a-Hf22.4W6.6La2.5O68.5 by ML-r2SCAN+rVV10 (remark: a learned potential made the glass) -> formation energy -3.33 eV/atom
TiYNb metallic glass (atomic ratio Ti:Y:Nb = 86:7:7) by ML-r²SCAN (remark: a learned potential made the glass) -> formation energy 0.16 eV/atom
amorphous hafnium silicon niobium tantalum oxide (Hf0.62Si0.17Nb0.11Ta0.1O2.105) by ML-r2SCAN+rVV10 (remark: a learned potential made the glass) -> formation energy -3.41 eV/atom
amorphous Co58Fe27B15 by ML-r²SCAN (remark: a learned potential made the glass) -> formation energy 0.03 eV/atom
a-AsTeSe (atomic ratio As:Te:Se = 11:24:65) by ML-r2SCAN+rVV10 (remark: a learned potential made the glass) -> formation energy 0.08 eV/atom
amorphous Hf74Ti19Ba7 oxide by ML-r2SCAN+rVV10 (remark: a learned potential made the glass) -> formation energy -3.65 eV/atom
amorphous Zn73Si27 oxide by ML-r2SCAN+rVV10 (remark: a learned potential made the glass) -> formation energy -2.06 eV/atom
CoLaCrB metallic glass (atomic ratio Co:La:Cr:B = 40:34:12:14) by ML-r²SCAN (remark: a learned potential made the glass) -> formation energy 0.04 eV/atom
a-SiN:H (69 at.% Si, 13 at.% N and 18 at.% H, density 2.475 g/cm³) by ML-r2SCAN+rVV10 (remark: a learned potential made the glass) -> formation energy 0.00 eV/atom
CoAlP metallic glass (atomic ratio Co:Al:P = 60:19:21) by ML-r²SCAN (remark: a learned potential made the glass) -> formation energy -0.26 eV/atom
a-In20.8Zn13W5.5O60.7 by ML-r2SCAN+rVV10 (remark: a learned potential made the glass) -> formation energy -1.82 eV/atom
a-C:H (60 at.% C and 40 at.% H, density 1.728 g/cm³) by ML-r2SCAN+rVV10 (remark: a learned potential made the glass) -> formation energy 0.16 eV/atom
amorphous Y61Ti23Al16 oxide by ML-r2SCAN+rVV10 (remark: a learned potential made the glass) -> formation energy -3.66 eV/atom
amorphous B79Ni21 oxide by ML-r2SCAN+rVV10 (remark: a learned potential made the glass) -> formation energy -2.38 eV/atom
amorphous Zr61La19Ta10Hf10 oxide by ML-r2SCAN+rVV10 (remark: a learned potential made the glass) -> formation energy -3.65 eV/atom
a-Ge22.2Ca9.7Ba7O61.1 by ML-r2SCAN+rVV10 (remark: a learned potential made the glass) -> formation energy -2.37 eV/atom
amorphous Hf32Al29Pt24Si15 oxide by ML-r2SCAN+rVV10 (remark: a learned potential made the glass) -> formation energy -2.95 eV/atom
amorphous Hf46Y38Ta16 oxide by ML-r2SCAN+rVV10 (remark: a learned potential made the glass) -> formation energy -3.69 eV/atom
a-GeAsSe (atomic ratio Ge:As:Se = 33:25:42) by ML-r2SCAN+rVV10 (remark: a learned potential made the glass) -> formation energy -0.08 eV/atom
NiSiB metallic glass (atomic ratio Ni:Si:B = 73:3:24) by ML-r²SCAN (remark: a learned potential made the glass) -> formation energy -0.15 eV/atom
WP metallic glass (atomic ratio W:P = 65:35) by ML-r²SCAN (remark: a learned potential made the glass) -> formation energy 0.04 eV/atom
a-PTeSe (atomic ratio P:Te:Se = 21:31:48) by ML-r2SCAN+rVV10 (remark: a learned potential made the glass) -> formation energy 0.06 eV/atom
a-Zn24.7Ga17.5In2.7O55.1 by ML-r2SCAN+rVV10 (remark: a learned potential made the glass) -> formation energy -1.76 eV/atom
amorphous Hf42Sc28Al22Zr8 oxynitride with 12% N by ML-r2SCAN+rVV10 (remark: a learned potential made the glass) -> formation energy -3.38 eV/atom